Rough figures, taken from calculations and perturbed at random.

Turning to a vertical SnS2/ZrNCl heterostructure of monolayers, the approximate r2SCAN+rVV10 with HSE06 band edges Ec(top layer) - Ec(bottom layer) amounts to -0.44 eV.
Approximate r2SCAN+rVV10 with HSE06 band edges predicts the Ec(top layer) - Ec(bottom layer) for a vertical GeS/MoS2 heterostructure of monolayers to be 0.89 eV.
Entry for SiH on SnSe2 (remark: unreliable, as it has next to no gap): approximate r2SCAN+rVV10 with HSE06 band edges Ec(top layer) - Ec(bottom layer) = 2.45 eV.
Modelling a vertical Bi2Te3/GeH heterostructure of monolayers with approximate r2SCAN+rVV10 with HSE06 band edges, one finds that the Ec(top layer) - Ec(bottom layer) is about -1.57 eV.
For PtSe2 on HfS2, the Ec(top layer) - Ec(bottom layer) at the approximate r2SCAN+rVV10 with HSE06 band edges level of theory is about 0.4 eV.
For a vertical LaOCl/WSTe heterostructure of monolayers, the approximate r2SCAN+rVV10 with HSE06 band edges Ec(top layer) - Ec(bottom layer) is about 1.2 eV.
The approximate r2SCAN+rVV10 with HSE06 band edges functional places the Ec(top layer) - Ec(bottom layer) for Mo0.25W0.75Te2 on PtTeS (remark: unreliable, as it has next to no gap) at 1.41 eV.
We report the approximate r2SCAN+rVV10 with HSE06 band edges Ec(top layer) - Ec(bottom layer) for a vertical CdCl2/SnSe2 heterostructure of monolayers as about 1.80 eV.
Next is ScOBr on PtSTe, where approximate r2SCAN+rVV10 with HSE06 band edges puts the Ec(top layer) - Ec(bottom layer) at 0.3 eV.
As for a vertical BiTeCl/WTe2 heterostructure of monolayers (remark: unreliable, as it has next to no gap), the Ec(top layer) - Ec(bottom layer) with approximate r2SCAN+rVV10 with HSE06 band edges comes out at about -1.81 eV.
Question: For a vertical PtTeS/PtTeSe heterostructure of monolayers, what is the Ec(top layer) - Ec(bottom layer) in approximate r2SCAN+rVV10 with HSE06 band edges? Answer: about -0.7 eV.
The value we adopt for the approximate r2SCAN+rVV10 with HSE06 band edges Ec(top layer) - Ec(bottom layer) of ZrSe2 on Mo0.75W0.25Se2 is -1.1 eV.
For antimonene on ZrNBr, the Ec(top layer) - Ec(bottom layer) expected from approximate r2SCAN+rVV10 with HSE06 band edges is about 1.10 eV.
The approximate r2SCAN+rVV10 with HSE06 band edges result for the Ec(top layer) - Ec(bottom layer) of a vertical HfS2/Bi2Te2S heterostructure of monolayers is 0.02 eV.
Our approximate r2SCAN+rVV10 with HSE06 band edges estimate of the Ec(top layer) - Ec(bottom layer) for MoSi2N4 on BiTeCl is about 1.74 eV.
The approximate r2SCAN+rVV10 with HSE06 band edges result for the Ec(top layer) - Ec(bottom layer) of a vertical MoS2/MoSi2N4 heterostructure of monolayers is -0.6 eV.
